Q: What does ML-r2SCAN give for SrPd3Si (space group Imma)?
A: The real dielectric function ε1(633 nm) is 1.1.

Task: estimate the ML-r2SCAN result for CeCaSb2 (space group P4/nmm).
Answer: Debye temp. 232 K